A (312) slab of ordered GeSe0.4S1.6 (I-4, tetragonal) was studied in ML-DFT-r2SCAN, where its surface energy equals 0.41 J/m².
The (110) surface of PtZrAl3 (I4mm) was studied in ML-DFT-r2SCAN, where its surface energy equals 1.65 J/m².
A (110) slab of rhodium boride RhB2 (F-43m, cubic) was studied in ML-DFT-r2SCAN, where its surface energy equals 1.35 J/m².
The (01-12) surface of Sc3P2O (P-3m1) was studied in ML-DFT-r2SCAN, where its surface energy equals 0.80 J/m².
A (10-11) slab of In2TeSb2 (P-6m2, hexagonal) was studied in ML-r2SCAN+rVV10, where its surface energy equals 0.47 J/m².
A (110) slab of zirconium silver carbide Zr3AgC (Cmcm, orthorhombic) was studied in ML-DFT-r2SCAN, where its surface energy equals 1.84 J/m².
A (110) slab of Fe5Pt6Zn intermetallic (C2/m, monoclinic) was studied in ML-DFT-r2SCAN, where its surface energy equals 2.13 J/m².
The (001) surface of CuAlGe2P4 (I-42m) was studied in ML-DFT-r2SCAN, where its surface energy equals 1.00 J/m².